Surrogate-model predictions

| Compound | Theory | Remark | Interfacial work of separation [J/m^2] |
|---|---|---|---|
| orthorhombic Fe₃Al₂Si₄(010) grown on cubic RbGeI₃(110) | ML-estimated r²SCAN+rVV10 | this method failed a lab check: work of separation | 1.17 |
| Pnma PtSi(100) on Pm-3m MgAu(111) | ML-estimated r²SCAN+rVV10 | - | 2.36 |
| rhombohedral KHoS₂(101̄4) grown on tetragonal CdZnTe₂(112) [zincblende (110)] | ML-estimated r²SCAN+rVV10 | - | 0.44 |
| cubic Ni(111) grown on cubic Ir(100) | ML-estimated r²SCAN+rVV10 | - | 5.21 |
| hexagonal CdSe(112̄0) grown on tetragonal CuGaSe₂(101) | ML-estimated r²SCAN+rVV10 | - | 0.44 |
| cubic Ir(110) grown on cubic Li₂Te(111) | ML-estimated r²SCAN+rVV10 | this method failed a lab check: work of separation | 2.02 |
| P6/mmm YB2(10-11) on Pm-3m CuAu3(110) | ML-estimated r²SCAN+rVV10 | - | 2.86 |
| hexagonal VB₂(101̄2) grown on orthorhombic AgCd₂GaS₄(100) | ML-estimated r²SCAN+rVV10 | this method failed a lab check: work of separation | 2.07 |
| P63/mmc Hf2S(0001) on R-3m NaYS2(10-14) | ML-estimated r²SCAN+rVV10 | this method failed a lab check: work of separation | 1.28 |
| cubic Mo₃Ge(111) grown on rhombohedral SmSI(0001) | ML-estimated r²SCAN+rVV10 | this method failed a lab check: work of separation | 0.82 |
| cubic TaIr₃(100) grown on orthorhombic NiB(111) | ML-estimated r²SCAN+rVV10 | - | 5.05 |
| P42/mnm TaO2(100) on R-3m RbSmS2(10-14) | ML-estimated r²SCAN+rVV10 | this method failed a lab check: work of separation | 0.62 |
| tetragonal KAgO(110) grown on orthorhombic Ta₃N₅(001) | ML-estimated r²SCAN+rVV10 | - | 1.79 |
| cubic Nb(110) grown on monoclinic Nb₆C₅(111̄) | ML-estimated r²SCAN+rVV10 | - | 4.41 |
| cubic HfN(100) grown on cubic HoTl(111) | ML-estimated r²SCAN+rVV10 | - | 1.8 |
| P3121 GaPO4(0001) on Pnma SnSe(100) | ML-estimated r²SCAN+rVV10 | - | 0.99 |
| I-42m V3S(100) on Cmcm V2B3(010) | ML-estimated r²SCAN+rVV10 | - | 4.62 |
| cubic BeTe(111)B grown on rhombohedral Ba₂NF(0001) | ML-estimated r²SCAN+rVV10 | - | 1.02 |
| cubic ZnAl₂O₄(100) grown on cubic KMgH₃(100) | ML-estimated r²SCAN+rVV10 | - | 1.55 |
| tetragonal RuO₂(100) grown on orthorhombic CsS(101) | ML-estimated r²SCAN+rVV10 | this method failed a lab check: work of separation | 0.52 |
| TaN(101̄1) [P6̄m2] grown on orthorhombic CoB(110) | ML-estimated r²SCAN+rVV10 | - | 4.77 |
| Fm-3m CaTe(100) on Fm-3m Rb2PtCl6(100) | ML-estimated r²SCAN+rVV10 | - | 0.19 |
| hexagonal V₂AlC(101̄0) grown on hexagonal Al₅C₃N(0001) | ML-estimated r²SCAN+rVV10 | this method failed a lab check: work of separation | 1.07 |
| tetragonal RuO₂(100) grown on hexagonal CdSe(112̄0) | ML-estimated r²SCAN+rVV10 | this method failed a lab check: work of separation | 0.53 |
| tetragonal In(110) grown on orthorhombic CaTiO₃(010) | ML-estimated r²SCAN+rVV10 | this method failed a lab check: work of separation | 0.66 |
| cubic LaTe(100) grown on cubic V(110) | ML-estimated r²SCAN+rVV10 | - | 1.99 |
| cubic RaF₂(111) grown on trigonal Ge₂As₂Te₅(0001) | ML-estimated r²SCAN+rVV10 | - | 0.76 |
| cubic LuIr₂(111) grown on tetragonal Nb₅Se₄(110) | ML-estimated r²SCAN+rVV10 | - | 2.45 |
| orthorhombic Ru₅Si₃(110) grown on tetragonal AgLaOS(001) | ML-estimated r²SCAN+rVV10 | this method failed a lab check: work of separation | 2.14 |
| TiN(001) on TiO2-ended BaTiO3(001) (cubic perovskite structure) | ML-estimated r²SCAN+rVV10 | this method failed a lab check: a work of adhesion's change between two substrates | 1.8 |
| I4/mmm In(001) on Pm-3m MgAu(110) | ML-estimated r²SCAN+rVV10 | - | 1.4 |
| Pm-3n Nb3Ge(110) on Fm-3m PbF2(110) | ML-estimated r²SCAN+rVV10 | this method failed a lab check: work of separation | 2.03 |